Learned estimates of DFT results for known or invented materials (not calculations):

ML-HSE06 with spin–orbit coupling run on InₓGa₁₋ₓAs (x = 0.125)/Al₀.₁₂₅Ga₀.₈₇₅As₀.₆₂₅Sb₀.₃₇₅ heterojunction grown on InP(001) (remark: this method failed a lab check) finished: band offset VBM(In₀.₁₂₅Ga₀.₈₇₅As) − VBM(Al₀.₁₂₅Ga₀.₈₇₅As₀.₆₂₅Sb₀.₃₇₅) = -0.2 eV
ML-HSE06 with spin–orbit coupling run on InₓGa₁₋ₓAs (x = 0.75)/AlAs₁₋ₓSbₓ (x = 0.5) heterojunction grown on In₀.₂₅Al₀.₇₅As(001) (remark: this method failed a lab check) finished: band offset VBM(In₀.₇₅Ga₀.₂₅As) − VBM(AlAs₀.₅Sb₀.₅) = 0.1 eV
ML-HSE06 with spin–orbit coupling run on Hg₀.₆₈₇₅Cd₀.₃₁₂₅S₀.₈₁₂₅Se₀.₁₈₇₅/InₓAl₁₋ₓSb (x = 0.25) heterojunction grown on InAs(001) (remark: this method failed a lab check) finished: band offset VBM(Hg₀.₆₈₇₅Cd₀.₃₁₂₅S₀.₈₁₂₅Se₀.₁₈₇₅) − VBM(In₀.₂₅Al₀.₇₅Sb) = -0.9 eV
ML-HSE06 with spin–orbit coupling run on GaSb/MgSe₁₋ₓTeₓ (x = 0.25) heterojunction grown on In₀.₇₅Al₀.₂₅As(001) (remark: this method failed a lab check) finished: band offset VBM(GaSb) − VBM(MgSe₀.₇₅Te₀.₂₅) = 2.0 eV
ML-HSE06 with spin–orbit coupling run on GaAs₁₋ₓPₓ (x = 0.8125)/ZnSe₁₋ₓTeₓ (x = 0.125) heterojunction grown on GaAs(110) (remark: this method failed a lab check) finished: band offset VBM(GaAs₀.₁₈₇₅P₀.₈₁₂₅) − VBM(ZnSe₀.₈₇₅Te₀.₁₂₅) = 0.4 eV
ML-HSE06 with spin–orbit coupling run on GaAs0.625P0.375/AlAs on AlAs0.75P0.25(001) (remark: this method failed a lab check) finished: band offset VBM(GaAs₀.₆₂₅P₀.₃₇₅) − VBM(AlAs) = 0.4 eV
ML-HSE06 with spin–orbit coupling run on ZnS₁₋ₓTeₓ (x = 0.9375)/HgₓCd₁₋ₓSe (x = 0.4375) heterojunction grown on In₀.₇₅Al₀.₂₅As(001) (remark: this method failed a lab check) finished: band offset VBM(ZnS₀.₀₆₂₅Te₀.₉₃₇₅) − VBM(Hg₀.₄₃₇₅Cd₀.₅₆₂₅Se) = 0.5 eV
ML-HSE06 with spin–orbit coupling run on ZnₓCd₁₋ₓSe (x = 0.1875)/InAs heterojunction grown on InP(001) (remark: this method failed a lab check) finished: band offset VBM(Zn₀.₁₈₇₅Cd₀.₈₁₂₅Se) − VBM(InAs) = -0.9 eV